Rough figures, taken from calculations and perturbed at random

NiSi2 [Fm-3m], vanadium migration by the vacancy mechanism, fluorite-type, on Ni's site, paired with a vacancy of Ni by approximate r2SCAN (remark: The search reached its limit of time before it had tried every likely hop, so a lower path is likelier than usual; The final single points moved r2SCAN's barrier by +0.37 eV, so it depends on the k-points, or on which electronic state a run finds; In r2SCAN the search met a form with two or more host atoms on other elements' sites, 2.4 eV under the path's top) => E_m (3D) 2.86 eV
Al (aluminum) [#225], N hopping between interstitial positions, fcc by approximate r2SCAN => E_m (3D) 1.24 eV
GaP (gallium phosphide) [#216], K hopping between interstitial positions, zinc-blende, singly positive by approximate HSE06 => E_m (3D) 0.93 eV
BN (boron nitride) [#216], Au hopping between interstitial positions, zinc-blende, singly positive by approximate HSE06 => E_m (3D) 3.66 eV
SnO (tin monoxide) [#129], B hopping between interstitial positions, tetragonal, singly positive by approximate r2SCAN (remark: r2SCAN's barrier changed by +0.57 eV from the smaller supercell to the larger, so it may not be converged in the cell's size) => barrier to migration along the (0 0 1) plane 0.52 eV
TaC [Fm-3m], Ni migration by the vacancy mechanism, rock-salt, on Ta's site, paired with a vacancy of Ta by approximate r2SCAN => E_m (3D) 3.82 eV
GaSb (gallium antimonide) [#216], Mn hopping between interstitial positions, zinc-blende, doubly positive, unpaired electrons: 5 by approximate r2SCAN => E_m (3D) 0.17 eV
HfSiO4 (hafnium silicate) [#141], Ti hopping between interstitial positions, zircon-type, doubly positive, unpaired electrons: 2 by approximate HSE06 => migration barrier E_m in the [0 0 1] direction 0.39 eV
ZnS (zinc sulfide) [#216], Ga hopping between interstitial positions, zinc-blende, triply positive by approximate HSE06 => E_m (3D) 1.9 eV
Sc2O3 (scandium oxide) [#206], F hopping between interstitial positions, bixbyite, singly negative by approximate r2SCAN => E_m (3D) 1.92 eV
SiC (silicon carbide) [#216], B–vacancy pair moving on the Si sublattice, 3C, net charge 0, unpaired electrons: 1 by approximate HSE06 => E_m (3D) 8.14 eV
SiO2 [P3221], P migration by the interstitial mechanism, α-quartz, charge +1 by approximate r2SCAN (remark: The lowest form's or the saddle's largest moves, in the smaller cell and then in HSE06, add up to over 0.8 Å, so HSE06's value is less sure) => migration barrier E_m in the [0 0 1] direction 1.2 eV